Estimated by a model fitted to DFT

ML-estimated r2SCAN+rVV10 predicts that tetragonal ZnF₂(110) with a cubic BP(110) overlayer has a work of separation of 0.99 J/m².
ML-estimated r2SCAN+rVV10 gives cubic ZrO₂(111) with a trigonal Ge₂Sb₂Te₅(0001) overlayer a work of separation of 0.32 J/m².
ML-estimated r2SCAN+rVV10 gives ferroelectric orthorhombic HfO₂(100) with a tetragonal MnF₂(100) overlayer a work of separation of 1.39 J/m².
ML-estimated r2SCAN+rVV10 gives Ni(111) bonded to C(110) (diamond structure) (remark: this method failed its lab check) a work of separation of 4.65 J/m².
ML-estimated r2SCAN+rVV10 gives cubic Si(100) with an orthorhombic Ca₂Si(001) overlayer a work of separation of 1.97 J/m².
ML-estimated r2SCAN+rVV10 gives cubic V₃Sn(100) with a cubic NbO(100) overlayer a work of separation of 4.29 J/m².
ML-estimated r2SCAN+rVV10 gives hexagonal Tm(0001) with an orthorhombic Ir₂Si(001) overlayer a work of separation of 4.73 J/m².
ML-estimated r2SCAN+rVV10 gives orthorhombic AlInN₂(100) [wurtzite (11-20)] with a tetragonal Sr₃Ti₂O₇(001) overlayer a work of separation of 2.46 J/m².
ML-estimated r2SCAN+rVV10 predicts that cubic ZnSe(110) with a hexagonal LaGa₂(101̄2) overlayer (remark: this method failed a lab check: work of separation) has a work of separation of 1.14 J/m².
ML-estimated r2SCAN+rVV10 predicts that tetragonal MgH₂(110) with a fluorite-type NiSi₂(110) overlayer (remark: this method failed a lab check: work of separation) has a work of separation of 0.78 J/m².
ML-estimated r2SCAN+rVV10 gives P4/nmm TaMoN(001) on F-43m ZnS(110) (remark: this method failed a lab check: work of separation) a work of separation of 0.71 J/m².
ML-estimated r2SCAN+rVV10 gives hexagonal Ru₂B₃(101̄2) with a D03 Fe₃Al(100) overlayer a work of separation of 5.05 J/m².
ML-estimated r2SCAN+rVV10 predicts that NiAl(110) bonded to Ti-terminated Ti₃AlC₂(0001) (312 MAX type) (remark: this method has passed no lab check, and failed one on pairs that react) has a work of separation of 4.08 J/m².
ML-estimated r2SCAN+rVV10 gives fcc Ag(110) with a D022 NbGa₃(101) overlayer a work of separation of 2.13 J/m².
ML-estimated r2SCAN+rVV10 gives cubic Mg₂Ge(110) with a cubic BeSe(110) overlayer a work of separation of 0.44 J/m².
ML-estimated r2SCAN+rVV10 predicts that Pb(001) bonded to B-terminated TaB₂(0001) (aluminium diboride type) (remark: this method has passed no lab check, and failed one on pairs that react) has a work of separation of 1.29 J/m².
ML-estimated r2SCAN+rVV10 gives Pnma BaBr2(001) on P63/mmc LaSeF(0001) a work of separation of 0.56 J/m².
ML-estimated r2SCAN+rVV10 gives P6/mmm NbB2(11-20) on I4/mcm KInTe2(110) (remark: this method failed a lab check: work of separation) a work of separation of 1.29 J/m².
ML-estimated r2SCAN+rVV10 gives P2/c ZnWO4(010) on R-3 NiTiO3(10-11) a work of separation of 1.13 J/m².
ML-estimated r2SCAN+rVV10 predicts that tetragonal Cu₂ZnGeS₄(110) with a CsCl-type ThTe(110) overlayer (remark: this method failed a lab check: work of separation) has a work of separation of 1.26 J/m².
ML-estimated r2SCAN+rVV10 predicts that hexagonal Zr(0001) with a tetragonal MoO₂(101) overlayer has a work of separation of 4.42 J/m².
ML-estimated r2SCAN+rVV10 gives tetragonal NbPd₃(101) with a fcc Ag(111) overlayer a work of separation of 2.85 J/m².
ML-estimated r2SCAN+rVV10 predicts that hexagonal Cr₂AlC(0001) with an orthorhombic Co₂Si(101) overlayer has a work of separation of 5.39 J/m².
ML-estimated r2SCAN+rVV10 predicts that orthorhombic Cu₃Sn(100) with a hcp Lu(101̄1) overlayer has a work of separation of 2.9 J/m².